Machine-learned estimates follow: all values approximate what the named method would give, and none is a calculation or measurement. Some random noise has been added.

The entry for Br on Ge's site next to Mo on Ge's site in diamond-cubic Ge (Fd-3m) records the estimated DFT-HSE06 pair binding energy (neutral pair from neutral constituents, energy released on pairing) as 1.8 eV.
Note that the estimated DFT-HSE06 binding energy of the complex (neutral pair from neutral constituents, energy released on pairing) for the Mg-S pair (Mg<sub>Si</sub>–S<sub>Si</sub>) in Si-I is 3.06 eV.
Here the total binding energy for the As3SbV complex in diamond cubic Si (Fd3̄m) (remark: all defects neutral) is given by estimated DFT-HSE06 as 6.9 eV.
The estimated DFT-HSE06 functional places the interstitial binding energy (relative to the existing neutral cluster and a distant neutral interstitial, positive if bound) for the S_i defect attached to a vacancy decorated with three S on adjacent substitutional sites in diamond cubic silicon (Fd-3m, no. 227) at 2.7 eV.
For a system consisting of a Hf dopant on a Ge site next to a B dopant on a Si site in zinc-blende Si$_{0.5}$Ge$_{0.5}$ (chemically ordered alloy), the estimated DFT-HSE06 complex binding energy (neutral defects, positive = bound) is 0.7 eV.
The predicted overall binding energy for a dopant-vacancy complex of composition NGe2V in silicon-I (remark: all defects neutral), using estimated DFT-HSE06, is 3.3 eV.
Density functional theory with estimated DFT-HSE06 puts the pairing energy (neutral pair from neutral constituents, > 0 is attractive) for a B–N defect pair (Bᵢ–N_Ge) in zinc-blende Si₀.₅Ge₀.₅ (alloy with ordered site occupancy) at 4.18 eV.
The binding energy of the added interstitial obtained with estimated DFT-HSE06 for the defect in α-germanium made by adding F at an interstitial site to a dopant-vacancy complex of composition Be2V (remark: all defects neutral) is 3.2 eV.
Evaluating the trapping energy (energy released when the neutral cluster binds one more neutral interstitial) for the Hf interstitial trapped by the dopant-decorated vacancy Mg3V in diamond-cubic Ge (Fd-3m) with estimated DFT-HSE06 gives about 2.63 eV.
